AsGe2 (space group Pa-3), Ge_As–As_Ge double antisite, charge: 0 by ML-r²SCAN -> total energy change on exchanging the positions of two nearby atoms 0.41 eV
Ag7Al3Au5Y6Zn15 (space group P4/mmm) by ML-r²SCAN -> B_0 97 GPa
O2Sc2Se (space group P-3m1) by ML-HSE06 -> ε_inf 5.96
P4_2/mnm MoO2 (100) grown on Fm-3m Cs2ZrCl6 (110), lattice match 2 by ML-r²SCAN+rVV10 (remark: this method failed a lab check) -> W_sep 0.24 J/m^2
Mg-Si-Zr-O-N glass (cation ratio Mg:Si:Zr = 48:47:5, N/(N+O) = 0.12) by an ML model of a learned potential -> mass density (ρ) 2.88 g/cm3
Nb3Se6Y (space group P6_322), Nb_Se–Se_Nb double antisite, charge: 0 by ML-r²SCAN+rVV10 -> total energy change on exchanging the positions of two nearby atoms 7.52 eV
LaLu0.5Al0.5O3/BaSn0.5Hf0.5O3 interface, pseudomorphic on Ba0.5Pb0.5Hf0.5Ti0.5O3(001) by an ML model of a dielectric-dependent hybrid with spin–orbit coupling (remark: this method failed a lab check) -> conduction band step from LaAl0.5Lu0.5O3 to BaHf0.5Sn0.5O3 -0.42 eV
C5H8N2O4S (11-2) surface (space group P2_1/c) by ML-r²SCAN+rVV10 -> valence band maximum below the vacuum level 6.22 eV
crystalline Cr3Hf on amorphous Al2O3 by ML-r²SCAN (remark: a learned potential made the glass) -> unrelaxed interfacial separation energy per unit area 3.74 J/m^2
In0.4375Ga0.5625As0.625P0.375/GaSb0.1875As0.8125 interface, pseudomorphic on AlAs0.8125Sb0.1875(001) by ML-HSE06 with spin–orbit coupling (remark: this method failed a lab check) -> valence band step from GaAs0.8125Sb0.1875 to In0.4375Ga0.5625As0.625P0.375 -0.33 eV
R-3m YOF (0001)/F-43m InP (111)B junction by ML-r²SCAN+rVV10 with HSE06 band edges -> valence band step from InP to YOF -2.77 eV
Ti3N4 (space group P63/m) by ML-r²SCAN -> average linear thermal expansion coefficient at 300 K 3.7 ×10⁻⁶ K⁻¹
La4Pt5 (space group I4_1/acd) by ML-PBEsol -> intrinsic resistivity at 300 K 65 μΩ cm
P6_3/mmc BN (0001) grown on Fm-3m SrS (100) by ML-r²SCAN+rVV10 (remark: this method failed a lab check) -> W_sep 0.33 J/m^2
VB2/GaSb (110) metal-semiconductor junction by ML-r²SCAN with HSE06 band edges (remark: this method failed a lab check) -> n-SBH 0.23 eV
bilayer TiTeS by ML-r²SCAN+rVV10 (remark: this method failed a lab check) -> work of separation W_sep 0.319 J/m^2